Machine-learning estimates for possibly hypothetical materials (not first-principles results):

Formula	Symmetry	Case	Functional	Remark	Formation energy with Fermi level in mid gap [eV]
KBiS2	R-3m	Zn on K's site, in the growth that favours it most	ML-r2SCAN+rVV10 with HSE06 band edges	further charges may be stable	0.69